The (01-18) surface of TiW4C5 (R-3m) was studied in ML-r²SCAN, where its work function equals 4.55 eV.

PbTiO3/SrZrO3 on PbTiO3(001) was studied in an ML model of a dielectric-dependent hybrid + spin-orbit coupling (remark: this method failed a lab check), where its hole barrier from the first layer into the second equals 1.50 eV.

Within ML-r2SCAN with HSE06 band edges, interstitial H in Lu(SeO3)F (P21/m) (in the growth that favours it most) (remark: further charges may be stable) is found to have a formation energy with Fermi level in mid gap of 1.31 eV.

Within ML-r2SCAN+rVV10, tetragonal Nb3Si2(110) deposited on trigonal SnSe2(0001) (remark: this method failed a lab check) is found to have a work of separation of 3.24 J/m².

A neutral vacant nitrogen site in Na3BiN (No. 221) (under nitrogen-rich conditions) was studied in ML-r²SCAN, where its defect formation energy equals 0.11 eV.

The (1 3 1) surface of PbReO4 (No. 63) was studied in ML-r²SCAN, where its work function equals 4.82 eV.

Within ML-r²SCAN, Sn12ZnGa3 (No. 123) is found to have a bulk modulus of 49.6 GPa.

Within ML-r2SCAN+rVV10 with HSE06 band edges, the Mg(0001)/GaPO4(01−12) interface is found to have an electron barrier of 1.78 eV.